Estimates, from a fitted model

Columns: ML-estimated bulk modulus K [GPa]; ML-estimated formation enthalpy [eV/atom]; ML-estimated highest optical mode frequency [cm⁻¹]; ML-estimated mean atomic volume [Å³]; ML-estimated melting point [kelvins]
magnesium iron oxide Mg0.3Fe0.7O is 154, -1.95, 484, 9.9, 1816
Ta0.4Nb1.6FeO6 is 171, -2.62, 867, 11.5, 1691
molybdenum carbide Mo3C2 is 327, -0.15, 727, 11.5, 2608
Mo3Sb4.7Te2.3 is 105, -0.19, 262, 23, 1464
aluminum strontium iron oxide Al2SrFe2O7 is 104, -2.69, 890, 13.5, 1865
potassium tantalum arsenide K0.02Ta0.98As is 183, -0.57, 268, 17.5, 2289
Ta2S2O9 is 41.2, -2.18, 1181, 14.0, 1075
YAg2P2 is 85, -0.66, 338, 19.0, 1453
Ti5Si2Ge3C6 is 173, -0.57, 721, 12.0, 1924
lithium fluoride LiF2 is 33.6, -1.97, 645, 9.8, 519
Al-Zr-Ru compound Al0.69Zr0.31Ru is 203, -0.68, 329, 14.6, 2179
HgTe0.98Se0.02 is 43.3, -0.16, 135, 33, 910
Ho2TeO2 is 91, -3.27, 491, 18.8, 2251